{"formula": "TiSc₂MgN₄", "sg": "P4/mmm", "case": "(103) slab", "xc": "ML-r2SCAN meta-GGA", "work function Φ [eV]": 3.51}
{"formula": "LiSr3Cd", "sg": "R-3m", "xc": "ML-r2SCAN+rVV10", "predicted band gap Eg [eV]": 0.00}
{"formula": "Cd₃MgTh₄Se₃O₉", "sg": "Pban", "case": "(001) slab", "xc": "ML-r2SCAN+rVV10", "valence band maximum below the vacuum level [eV]": 5.56}
{"formula": "crystalline Zr₃ScN₄ gate on a-HfSiO₄, with 4.5 O/nm² at the interface", "xc": "ML-r2SCAN meta-GGA", "remark": "a learned potential made the glass", "unrelaxed work of adhesion [J/m2]": 3.36}
{"formula": "bilayer HfNCl", "xc": "ML-r2SCAN+rVV10", "remark": "this method failed a lab check", "work of separation [J/m2]": 0.251}
{"formula": "TaCs₂Cl₄F₂", "sg": "I4/mmm", "xc": "ML-r2SCAN+rVV10", "CBM effective mass [m_0]": 16.4}
{"formula": "LaBa₂GeSe₅", "sg": "Cmc2₁", "xc": "ML-HSE06 hybrid DFT", "predicted band gap Eg [eV]": 0.00}
{"formula": "W₂P₂O₇", "sg": "C2/m", "case": "(110) slab, from the bulk band edges", "xc": "ML-r2SCAN meta-GGA", "valence band maximum below the vacuum level [eV]": 5.03}
{"formula": "Si2GeWSe8", "sg": "P1", "xc": "ML-r2SCAN+rVV10", "predicted band gap Eg [eV]": 0.69}
{"formula": "interface of Ge₀.₀₆₂₅Si₀.₉₃₇₅ with Sn, coherently strained to (110)-oriented GaAs", "xc": "ML-HSE06 + spin-orbit coupling", "remark": "this method failed a lab check", "Ev(first layer) - Ev(second layer) [eV]": -0.80}
{"formula": "Os₃Ca gate on a-Al₂O₃", "xc": "ML-r2SCAN meta-GGA", "remark": "a learned potential made the glass", "unrelaxed work of adhesion [J/m2]": 1.96}
{"formula": "non-crystalline Si–C–H (8 at.% Si, 65 at.% C and 27 at.% H, mass density 2.351 g cm⁻³)", "xc": "ML-r2SCAN+rVV10", "remark": "a learned potential made the glass", "formation energy relative to the pure elements [eV atom⁻¹]": 0.32}
{"formula": "GaAs(111)A [F4̄3m] with a HfS₂(0001) [P3̄m1] overlayer, coincidence cell 3", "xc": "ML-r2SCAN+rVV10", "remark": "this method failed a lab check", "work of separation [J/m2]": 0.42}
{"formula": "Y₃CS₂", "sg": "Immm", "case": "(010) slab", "xc": "an ML model of the study of adsorption in HSE06+D4 (starting from r2SCAN's structures)", "ΔE_ads of O (HSE06-D4) [eV]": -1.39}
{"formula": "Mo₂SmNaO₈", "sg": "Pbcn", "xc": "ML-r2SCAN meta-GGA", "CBM effective mass [m_0]": 3.4}
{"formula": "non-crystalline Ba₀.₉₅Hf₀.₀₅O₁.₀₅", "xc": "ML-r2SCAN+rVV10", "remark": "a learned potential made the glass", "ρ [g/cm^3]": 5.62}